Estimated by a model fitted to DFT

compound; space group; case; theory; remark; result
bixbyite In2O3; Ia-3; P_O-Zn_In pair; estimated HSE06; shallow levels aren't counted; +4/+2 thermodynamic level (from VBM) 1.79 eV
β-Ga2O3; -; Lu_Ga-Be_i complex; ML-predicted HSE06; -; complex binding energy, Lu_Ga(0) + Be_i(+2) → Lu_Ga–Be_i(+2) 0.06 eV